## amorphous La₂₀.₆Si₁₉.₈O₃₈.₂N₂₁.₅
ML-r2SCAN results
remark: a learned potential made the glass
ΔEf: -2.64 eV per atom

## amorphous Sb53Ti47 oxide
ML-r2SCAN results
remark: a learned potential made the glass
ΔEf: -2.25 eV per atom

## amorphous Ga₁₉.₃Si₁₄.₈Sc₃.₈O₅₇.₇N₄.₃
ML-r2SCAN results
remark: a learned potential made the glass
ΔEf: -2.56 eV per atom

## amorphous Sb37Si11S36Se16
ML-r2SCAN+D3 results
remark: a learned potential made the glass
ΔEf: -0.28 eV per atom

## amorphous Sb82Y18 oxide
ML-r2SCAN results
remark: a learned potential made the glass
ΔEf: -2.06 eV per atom

## amorphous arsenic-antimony-tellurium-selenium (27 at.% As, 8 at.% Sb, 8 at.% Te and 57 at.% Se)
ML-r2SCAN+D3 results
remark: a learned potential made the glass
ΔEf: -0.03 eV per atom

## amorphous silicon-arsenic-tellurium-sulfur (9 at.% Si, 16 at.% As, 15 at.% Te and 60 at.% S)
ML-r2SCAN+D3 results
remark: a learned potential made the glass
ΔEf: -0.16 eV per atom

## amorphous Si₂₇.₇Al₆.₄La₃.₄O₄₇.₅N₁₅
ML-r2SCAN results
remark: a learned potential made the glass
ΔEf: -2.51 eV per atom

## amorphous germanium-silicon-sulfur (9 at.% Ge, 19 at.% Si and 72 at.% S)
ML-r2SCAN+D3 results
remark: a learned potential made the glass
ΔEf: -0.43 eV per atom

## amorphous Sc65La17Ti18 oxide
ML-r2SCAN results
remark: a learned potential made the glass
ΔEf: -3.38 eV per atom

## amorphous Sr₂₁.₉Si₁₄.₉Sc₄.₆O₅₈.₆
ML-r2SCAN results
remark: a learned potential made the glass
ΔEf: -3.24 eV per atom

## amorphous Si₂₆.₈Sr₇Y₅.₁O₄₇.₁N₁₄.₁
ML-r2SCAN results
remark: a learned potential made the glass
ΔEf: -2.65 eV per atom